# Surrogate-model predictions for real and hypothetical materials (not calculations)

With ML-DFT-r2SCAN, we obtain for La2RhTi6Si4 (space group R-3m) a plasma energy ħω_p of 2.28 eV.
Calculations on YIr2CuB (space group P4/mmm) with ML-DFT-r2SCAN yield a plasma energy ħω_p of 4.22 eV.
Calculations on orthorhombic Y<sub>10</sub>InPt<sub>5</sub>Au (space group Pmc2<sub>1</sub>) with ML-DFT-r2SCAN yield a plasma energy ħω_p of 1.90 eV.
With ML-DFT-r2SCAN, we obtain for Zr2Rh2InSn3 (space group Cmmm) a plasma energy ħω_p of 3.48 eV.